Crystal; Symmetry; Functional; Remark; Result
P-3m1 SiTe2(10-10) on P63/mmc BN(0001); -; ML-r2SCAN+rVV10 with HSE06 band edges; this method failed a lab check; electron barrier height 3.55 eV
Cs₂AgGe₂SbTe₅; R-3m, #166; ML-DFT (r2SCAN); -; shear modulus G 14.6 GPa